{"compound": "junction between β-Ga₁.₅Al₀.₅O₃ and β-Sc₀.₇₅Al₁.₂₅O₃ on β-Al₀.₂₅Ga₁.₇₅O₃(001)", "method": "an ML model of a dielectric-dependent hybrid with spin–orbit coupling", "remark": "this method failed a lab check", "conduction band discontinuity ΔE_c (positive if higher in β-Al₁.₂₅Sc₀.₇₅O₃) [eV]": 1.2}
{"compound": "Al with O in solid solution (400 K)", "method": "ML-DFT (r2SCAN)", "grain-boundary segregation free energy ΔG_seg [eV]": -0.4}
{"compound": "Ag1 Ga3 Sc2", "space_group": "Fmmm", "method": "ML-DFT (r2SCAN)", "estimated VBM–CBM gap [eV]": 0.0}
{"compound": "K2 Li1 P1", "space_group": "Cmcm", "method": "ML-DFT (r2SCAN)", "κ_L (avg., isotopically pure, 300 K, r2SCAN-BTE) [W/mK]": 1.7}
{"compound": "Ir4 Mn1 V3", "space_group": "Cmmm", "method": "ML-DFT (r2SCAN)", "ħω_p [eV]": 4.1}
{"compound": "rhombohedral Bi₂Se₃ (0001) on an orthorhombic ZnGeN₂ (010) substrate", "method": "ML-r2SCAN+rVV10", "remark": "this method failed a lab check", "interface separation energy [J/m²]": 0.4}
{"compound": "Cs15Rb5Ir8Au12", "space_group": "P1", "method": "ML-hybrid DFT (HSE06)", "estimated VBM–CBM gap [eV]": 0.6}
{"compound": "AgC₃N₄H₂", "space_group": "Pna2₁", "system": "neutral silver vacancy defect, in the silver-rich limit", "method": "ML-DFT (r2SCAN)", "energy of formation [eV]": 1.2}
{"compound": "HgAl4Te7", "space_group": "C2", "method": "ML-HSEsol", "high-frequency dielectric constant": 7.6}
{"compound": "Ag1 As1 Ge1 O6", "space_group": "P-31m", "method": "ML-DFT (r2SCAN)", "E_form [eV atom⁻¹]": -1.1}
{"compound": "Pd3 Zn1", "space_group": "Pm-3m", "system": "(100) facet", "method": "ML-DFT (r2SCAN)", "surface energy per unit area [J/m²]": 1.6}
{"compound": "a-Hf₀.₃₄Sb₀.₀₉Te₀.₃₆S₀.₂₁", "method": "ML-r2SCAN with HSE06's shift", "remark": "a learned potential made the glass; this method failed a lab check", "estimated optical band gap E_g from the Tauc plot [eV]": 1.6}
{"compound": "hexagonal TaB₂ (10-11) on a monoclinic InGa₃N₄ (010) [wurtzite (11-20)] substrate", "method": "ML-r2SCAN+rVV10", "remark": "this method failed a lab check", "interface separation energy [J/m²]": 2.0}
{"compound": "Sr2AuTaO6", "space_group": "P21/m", "method": "ML-r2SCAN+U and HSE06", "static dielectric constant": 21}
{"compound": "Ga2 Pd5", "space_group": "Fmmm", "method": "ML-DFT (PBEsol)", "shear modulus G [GPa]": 51}
{"compound": "C2 Cr1 Ge2 Hf1 Nb8 S8", "space_group": "P4mm", "method": "ML-rev-vdW-DF2", "estimated VBM–CBM gap [eV]": 0.0}
{"compound": "Ba3 O9 S2 Ta1", "space_group": "Ama2", "method": "ML-r2SCAN+U", "conduction-band effective mass [m0]": 5}
{"compound": "bilayer Nb₄Co₂NiSe₁₂", "method": "ML-r2SCAN+rVV10", "remark": "this method failed a lab check", "separation work [J/m²]": 0.35}
{"compound": "Ba3 O12 Ra3 Rh2 Y2", "space_group": "R-3c", "method": "ML-DFT (r2SCAN)", "orientation-averaged linear expansion coefficient α(300 K) [×10⁻⁶ K⁻¹]": 11}
{"compound": "Ag1 Cu2 Ru3 S9", "space_group": "I-4m2", "method": "ML-DFT (PBEsol)", "electrical resistivity at 300 K [micro-ohm cm]": 150}
{"compound": "a-P₀.₈₅Al₀.₁₅O₂.₃₅", "method": "ML-r2SCAN+rVV10", "remark": "a learned potential made the glass", "E-modulus [GPa]": 55}
{"compound": "Li1 S1 Se1 Ta1", "space_group": "P6₃mc", "system": "(11-20) facet", "method": "ML-r2SCAN+rVV10", "surface energy per unit area [J/m²]": 1.5}
{"compound": "Cr7As11Se7S5", "space_group": "R-3m", "method": "ML-DFT (r2SCAN)", "remark": "without LO-TO splitting", "highest phonon wavenumber at q = 0 (without LO–TO splitting) [1/cm]": 360}
{"compound": "O6 Ru1 Ti2", "space_group": "P4₂/mnm", "system": "300 K", "method": "ML-DFT (r2SCAN)", "lattice thermal conductivity without isotope scattering [W/mK]": 7}
{"compound": "InP/Hg0.5Zn0.5Se on InP(001)", "method": "ML-HSE06 with spin–orbit coupling", "remark": "this method failed a lab check", "valence band discontinuity ΔE_v (positive if higher in InP) [eV]": 0.0}
{"compound": "La2 Mg1 Te4", "space_group": "I-42d", "system": "(112) facet", "method": "ML-DFT (r2SCAN)", "surface energy per unit area [J/m²]": 0.5}
{"compound": "Ni7Bi12Pd3Rh3", "space_group": "C2/m", "method": "ML-DFT (r2SCAN)", "E_form [eV atom⁻¹]": -0.1}
{"compound": "interface between Rh (001) and Al₂SiO₅ (101)", "method": "ML-r2SCAN+rVV10 with HSE06 band edges", "φ_Bn [eV]": 3.2}
{"compound": "Co6 Hf5 Zn1", "space_group": "Immm", "method": "ML-DFT (r2SCAN)", "electrical resistivity at 300 K [micro-ohm cm]": 27}
{"compound": "As1 Ca1 O5 Sb1", "space_group": "P2₁2₁2₁", "method": "ML-hybrid DFT (HSE06)", "high-frequency dielectric constant": 3.4}
{"compound": "hexagonal BeO (11-20) on a cubic TiC (100) substrate", "method": "ML-r2SCAN+rVV10", "remark": "this method failed a lab check", "interface separation energy [J/m²]": 1.0}
{"compound": "Hf₃Rh₅ on GaSb (110)", "method": "ML-r2SCAN with HSE06 band edges", "remark": "this method failed a lab check", "φ_Bn [eV]": 0.3}